At the ML-HSE06 hybrid DFT level, Ag2InSbSe4 [No. 31] shows a predicted energy band gap of 1.34 eV.